Surrogate-model predictions

At the estimated r²SCAN+rVV10 level, C2/m Ta2Te3(20-1) on F-43m BeS(100) (remark: this method failed a lab check: work of separation) shows an ideal work of separation of 0.33 J m⁻².